Estimates from a network trained on simulations

* C15H6CuN7O in Pmn21: ML-r2SCAN+rVV10 shear elastic modulus 7.1 GPa